IrMg2Y (Cmcm, orthorhombic) was studied in ML-DFT (r2SCAN), where its αs (opaque sample) equals 41.0 %.
Ag3Zn9Li2B3O16 (Pmm2, orthorhombic) was studied in ML-hybrid DFT (HSE06), where its predicted band gap with SOC equals 2.07 eV.